Estimated by a model fitted to DFT

Calculations on a CaHBr(001)/hexagonal Si₃N₄(101̄0) junction with surrogate r2SCAN+rVV10 yield a work per unit area to separate the interface into two free surfaces of 0.31 J m-2.
Calculations on a WTe₂(001)/CaIn₂P₂(0001) junction with surrogate r2SCAN+rVV10 (remark: this method failed a lab check: work of separation) yield a work per unit area to separate the interface into two free surfaces of 0.81 J m-2.
With surrogate r2SCAN+rVV10, we obtain for a ThRh₃(100)/SrBi₂O₄(100) junction (remark: this method failed a lab check: work of separation) a work per unit area to separate the interface into two free surfaces of 1.2 J m-2.
Calculations on a ScSb(100)/BaPbO₃(121) junction with surrogate r2SCAN+rVV10 (remark: this method failed a lab check: work of separation) yield a work per unit area to separate the interface into two free surfaces of 2.56 J m-2.
With surrogate r2SCAN+rVV10, we obtain for a Ta₂B(211)/HoS(100) junction a work per unit area to separate the interface into two free surfaces of 2.17 J m-2.
With surrogate r2SCAN+rVV10, we obtain for a TaS₃(101̄)/Ta(110) junction a work per unit area to separate the interface into two free surfaces of 2.88 J m-2.
With surrogate r2SCAN+rVV10, we obtain for a MoSi₂(001)/NdSF(001) junction (remark: this method failed a lab check: work of separation) a work per unit area to separate the interface into two free surfaces of 1.09 J m-2.
With surrogate r2SCAN+rVV10, we obtain for a Ga₂Se₃(010)/Mg₂Ge(110) junction a work per unit area to separate the interface into two free surfaces of 0.96 J m-2.
Calculations on Pm-3m CoGa(110) on R-3 CaSnO3(01-12) with surrogate r2SCAN+rVV10 (remark: this method failed a lab check: work of separation) yield a work per unit area to separate the interface into two free surfaces of 1.1 J m-2.
Calculations on a monoclinic Al₂O₃(100)/Cu₂ZnSnSe₄(100) junction with surrogate r2SCAN+rVV10 yield a work per unit area to separate the interface into two free surfaces of 0.2 J m-2.
Calculations on a NbB(001)/AgGaS₂(110) junction with surrogate r2SCAN+rVV10 (remark: this method failed a lab check: work of separation) yield a work per unit area to separate the interface into two free surfaces of 2.11 J m-2.
With surrogate r2SCAN+rVV10, we obtain for a Tl(0001)/SrZn₂As₂(0001) junction (remark: this method failed a lab check: work of separation) a work per unit area to separate the interface into two free surfaces of 0.76 J m-2.
With surrogate r2SCAN+rVV10, we obtain for Pm-3m VTc(100) on Fm-3m Au(111) a work per unit area to separate the interface into two free surfaces of 3.76 J m-2.
With surrogate r2SCAN+rVV10, we obtain for the Al(111)/Si-terminated Mo₃Si(110) interface (remark: this method has passed no lab check, and failed one on pairs that react) a reversible work per unit area to separate the interface into two free surfaces of 2.55 J m-2.
Calculations on a Cu(110)/ScNi₂(100) junction with surrogate r2SCAN+rVV10 yield a work per unit area to separate the interface into two free surfaces of 3.88 J m-2.
With surrogate r2SCAN+rVV10, we obtain for a Ta₂N(101̄0)/ferroelectric orthorhombic HfO₂(100) junction (remark: this method failed a lab check: work of separation) a work per unit area to separate the interface into two free surfaces of 3.26 J m-2.
With surrogate r2SCAN+rVV10, we obtain for R-3m CaCN2(11-20) on P63/mmc BN(0001) a work per unit area to separate the interface into two free surfaces of 0.35 J m-2.
Calculations on a Tc(0001)/Cu₆Sn₅(100) junction with surrogate r2SCAN+rVV10 yield a work per unit area to separate the interface into two free surfaces of 3.12 J m-2.
With surrogate r2SCAN+rVV10, we obtain for Pnma Cr3C(010) on P63/mmc SrAgP(0001) (remark: this method failed a lab check: work of separation) a work per unit area to separate the interface into two free surfaces of 3.09 J m-2.
Calculations on a V₅Si₃(101)/FePt(101) junction with surrogate r2SCAN+rVV10 yield a work per unit area to separate the interface into two free surfaces of 4.33 J m-2.
Calculations on a Hf₂S(101̄0)/In(101) junction with surrogate r2SCAN+rVV10 yield a work per unit area to separate the interface into two free surfaces of 1.91 J m-2.
With surrogate r2SCAN+rVV10, we obtain for a Cu₂SnTe₃(010)/InSe(0001) (P6̄m2) junction (remark: this method failed a lab check: work of separation) a work per unit area to separate the interface into two free surfaces of 0.21 J m-2.
Calculations on a Mg₂Ge(111)/BaSi₂O₅(100) junction with surrogate r2SCAN+rVV10 yield a work per unit area to separate the interface into two free surfaces of 0.65 J m-2.
Calculations on a Ta(110)/AuSn₄(110) junction with surrogate r2SCAN+rVV10 yield a work per unit area to separate the interface into two free surfaces of 2.87 J m-2.